Output of a DFT surrogate for known or invented materials:

[ML-r2SCAN+rVV10] K(110) on V-ended VB2(0001) (aluminium diboride structure) (remark: this method failed a lab check): work of separation = 1.17 J/m²
[ML-HSE06 + spin-orbit coupling] junction between InxGa1−xAs (x = 0.5625) and In0.625Al0.375As0.8125P0.1875 (substrate: InP(110)) (remark: this method failed a lab check): electron barrier from the first layer into the second = 0.44 eV
[ML-r²SCAN] Na4Y3ScO8 (R-3m): static dielectric constant = 15.7
[ML-HSE06] Ba2Si5N8 (Pmn2_1, No. 31): predicted band gap = 4.07 eV